Compound & Symmetry & Method & Result \\
\hline
In$_2$Zr$_2$Ba$_2$Se$_9$ & P1 & ML-r²SCAN & r2SCAN-calculated ε$_{inf}$ 7.11 \\
Mg$_3$Ba$_9$GeSe$_2$S$_{12}$ & P2/c & ML-r²SCAN & electronic contribution to the dielectric constant 4.71 \\
S$_3$Se$_3$ & P6$_2$ & ML-r²SCAN & r2SCAN-calculated ε$_{inf}$ 5.78 \\
CeGeBiO$_5$ & P3$_1$ & ML-HSE & electronic contribution to the dielectric constant 4.07 \\
SmCuS$_2$ & C2/m & ML-r²SCAN & r2SCAN-calculated ε$_{inf}$ 7.69 \\
Na2AsSbSe4 & P21/m & ML-r²SCAN & electronic contribution to the dielectric constant 10.7 \\
CaCdO2 & R-3m & ML-r²SCAN & r2SCAN-calculated ε$_{inf}$ 4.22 \\
Ta$_2$Hf$_3$Ca$_4$O$_{15}$ & P2$_1$ & ML-r2SCANh & electronic contribution to the dielectric constant 4.00 \\
VMgHo$_2$O$_6$ & P2$_1$/c & ML-r2SCAN+U and HSE06 & electronic contribution to the dielectric constant 4.32 \\
URaO$_4$ & Pbcm & ML-HSE & electronic contribution to the dielectric constant 3.98 \\
Al$_5$Nd$_3$O$_{12}$ & I-43m & ML-r²SCAN & electronic contribution to the dielectric constant 3.34 \\
Eu2CdS3 & Pnma & ML-r²SCAN & r2SCAN-calculated ε$_{inf}$ 6.66 \\
ClF$_3$ & P2$_1$/c & ML-HSE & electronic contribution to the dielectric constant 2.44 \\
NaBr & Fm-3m & ML-HSE & electronic contribution to the dielectric constant 2.73 \\
Zn4In4Ga4Se3S9O4 & P1 & ML-HSE & electronic contribution to the dielectric constant 5.10 \\
Mn$_3$La$_6$As$_4$S$_{12}$ & P1 & ML-HSE & electronic contribution to the dielectric constant 8.5 \\